Predictions of a model fitted to DFT for possibly hypothetical materials (not calculations).

formula	space group	case	method	remark	result
amorphous Al₀.₅₆Si₀.₂₈Nb₀.₁₆O₀.₇₂N₀.₇₂	-	-	ML-r2SCAN+rVV10	a learned potential made the glass	E 175 GPa
(1 0 0)-oriented Y₂ScAs₃ surface	I4mm, no. 107	-	ML-r2SCAN meta-GGA	-	surface formation energy 0.71 J/m^2
Cu₂CdGeTeSe₃	C2, no. 5	temperature: 300	ML-r2SCAN meta-GGA	-	κL (avg., isotopically pure, 300 K, r2SCAN-BTE) 3.7 W/m·K
Cd₄Ti₈N₇	R3̄m, no. 166	-	ML-r2SCAN meta-GGA	-	predicted band gap Eg 0.00 eV
(0001)-oriented La₂Pd₆Si surface	R3̄m, no. 166	-	an ML model of the study of adsorption in HSE06 (starting from r2SCAN's structures)	-	E_ads(S) from HSE06 -1.98 eV
amorphous 47.3La₂O₃·47.3HfO₂·5.3Sc₂O₃	-	-	ML-r2SCAN with HSE06's shift	a learned potential made the glass; this method failed a lab check	predicted Tauc band gap 5.28 eV
BYbO₃	Pnma, no. 62	-	ML-r2SCAN meta-GGA	-	average electron effective mass 27.0 m0
LiSr3RuO6	R-3c	(10-11) surface, from the bulk band edges	ML-r2SCAN meta-GGA	-	ionisation energy 4.24 eV
Mo in contact with ZrO₂, with 7 interfacial O atoms per nm²	-	-	ML-r2SCAN meta-GGA	a learned potential made the glass	unrelaxed interfacial separation energy per unit area 2.65 J/m^2
LiY₅S₈	I4̄, no. 82	-	ML-r2SCANh	-	predicted band gap Eg 2.96 eV
WRh₃/ZnSe(110)	-	-	ML-r2SCAN meta-GGA	-	interface energy 1.42 J/m^2
La₂GeO₄(CO₃)	P1̄, no. 2	-	ML-r2SCAN meta-GGA	-	mh* 4.2 m0
Ir₂P/ZnO(0001)	-	-	ML-r2SCAN with HSE06 band edges	this method failed a lab check	electron injection barrier -0.43 eV
CrGa₃Bi₅S₂I₂Cl₁₂	P1̄, no. 2	at 300 K	ML-r2SCAN+rVV10	-	lattice contribution to thermal conductivity in the isotopically pure limit 0.50 W/m·K
(101̄0)-oriented ScF₃ surface	P3̄c1, no. 165	from the bulk band edges	ML-r2SCAN meta-GGA	-	ionisation energy 10.93 eV
Ta2V4FeNi2O17	Pmn21	-	ML-r2SCAN+U and HSE06	-	static dielectric constant 18.3
amorphous La36Al33B16Y15 oxynitride with 41% N	-	-	ML-r2SCAN with HSE06's shift	a learned potential made the glass; this method failed a lab check	predicted Tauc band gap 3.68 eV
amorphous Hf81Ge19 oxynitride with 11% N	-	-	ML-r2SCAN+rVV10	a learned potential made the glass	E 139 GPa
C2/m NbAs2(001) on P-3m1 La2O2S(01-11)	-	-	ML-r2SCAN+rVV10 with HSE06 band edges	this method failed a lab check	electron injection barrier 1.06 eV
(0 1 0)-oriented Ag₂HgGeS₃Se surface	Cm, no. 8	-	ML-r2SCAN meta-GGA	-	r²SCAN adsorption energy of CH₃ 0.97 eV
CsPb₃Cl₇	C2/m, no. 12	-	ML-r2SCAN and r2SCAN+rVV10	-	electronic contribution to the dielectric constant 3.84
ZnCuAl₄O₈	F4̄3m, no. 216	-	ML-r2SCAN+U	-	average electron effective mass 4.9 m0
junction between Ba₀.₅Pb₀.₅TiO₃ and K₀.₅Ag₀.₅TaO₃ grown on PbSnO₃(001)	-	-	an ML model of a dielectric-dependent hybrid+SOC	this method failed a lab check	valence-band offset (Ba₀.₅Pb₀.₅TiO₃ minus K₀.₅Ag₀.₅TaO₃) 0.55 eV
Cu₃Au(111)–β-silicon nitride-type Si₃N₄(101̄0) interface	-	-	ML-r2SCAN+rVV10	this method failed a lab check	work of interfacial separation per unit area 1.81 J/m^2
(0001)-oriented Ti₄Sn₂BN surface	P3̄m1, no. 164	-	ML-r2SCAN meta-GGA	-	E_vac − EF 4.75 eV
Pt₂Si/ZnS(110)	-	-	ML-r2SCAN meta-GGA	-	interface energy 1.29 J/m^2
monolayer phosphorene on Pd(100)	-	-	ML-r2SCAN+rVV10 with HSE06 band edges	this method failed a lab check	electron injection barrier 0.48 eV
(101̄10)-oriented SrCo surface	R3̄m, no. 166	-	ML-r2SCAN meta-GGA	-	E_vac − EF 2.62 eV
SGeMoO6	P42nm	-	ML-HSE06 hybrid DFT	-	electronic contribution to the dielectric constant 4.90
Ni8ZnSi2	Immm	-	ML-HSE06 hybrid DFT	-	predicted band gap Eg 0.00 eV
Li₈SOF₄	I4/mmm, no. 139	-	ML-HSE06 hybrid DFT	-	predicted band gap Eg 5.43 eV
BiOF	P4/nmm, no. 129	-	ML-r2SCAN+D4	-	predicted band gap Eg 3.64 eV